# Estimates from a network trained on simulations for materials that may not exist

With ML-r²SCAN and HSE06, we obtain for SnTiPdO6 [No. 163] an ε<sub>s</sub> of 21.8.
With ML-r²SCAN and r²SCAN+rVV10, we obtain for SiAs2S5 [P-1] an ε<sub>s</sub> of 7.7.
With ML-r2SCAN, we obtain for Li2TeS3 [P21/c] an ε<sub>s</sub> of 16.8.
With ML-r2SCAN, we obtain for H<sub>3</sub>O<sub>5</sub>LiS [Pna2<sub>1</sub>] an ε<sub>s</sub> of 5.76.